# Machine-learning estimates for possibly hypothetical materials (not simulated directly)

crystal; functional; remark; estimated E_g (without band tails) [eV]
As33Te67 glass; ML-DFT-HSE06; a learned potential made the glass; 1.26